Output of a DFT surrogate for materials that may not exist:

When Na3HfV2Se6 [C2/m, monoclinic] is calculated with ML-HSE06, the E_form is -1.35 eV/atom.
We ran ML-r2SCAN+rVV10 on PtAgIn6 [R-3, rhombohedral] and found that its bulk modulus is 65 GPa.
When SrZrO3/KTaO3, coherently strained to (001)-oriented GdScO3 is calculated with an ML model of a dielectric-dependent hybrid + spin-orbit coupling (remark: this method failed a lab check), the band offset CBM(KTaO3) − CBM(SrZrO3) is -1.86 eV.
We ran ML-HSE06 on an interstitial hydrogen atom in In2O(PO4) [P-1, triclinic] (remark: further charges may be stable) and found that its (0/+) thermodynamic transition level above the valence band edge is 3.15 eV.
We ran ML-r2SCAN on amorphous Ge65Ti35 oxide (remark: a learned potential made the glass) and found that its estimated gap with tail states is 3.38 eV.
We ran ML-RPBE on PrRu2SiC(112) [Cmcm, orthorhombic] and found that its H adsorption energy (RPBE) is -0.80 eV.
When ZnNiSiO4 [P3, trigonal] is calculated with ML-r2SCAN+U, the electron effective mass is 0.48 m_0.
When a-Al2O3 with a crystalline Zr3Mg overlayer, with 7 interfacial O atoms per nm² is calculated with ML-r2SCAN (remark: a learned potential made the glass; this method failed a lab check), the effective workfunction Φ_eff is 3.35 eV.
When La2CoNiGe2 [P-4m2, tetragonal] is calculated with ML-r2SCAN, the E_form is -0.64 eV/atom.
We ran ML-r2SCAN on Ag2TiO3 [C2/m, monoclinic] and found that its r2SCAN electronic dielectric constant is 6.77.
We ran ML-r2SCAN on a-HfSiO4 with a crystalline HfZrC2 overlayer, with 7 interfacial O atoms per nm² (remark: a learned potential made the glass; this method failed a lab check) and found that its effective workfunction Φ_eff is 4.00 eV.
When a-W0.58B0.23Al0.19O2.37 is calculated with ML-r2SCAN+rVV10 (remark: a learned potential made the glass), the E-modulus is 38.9 GPa.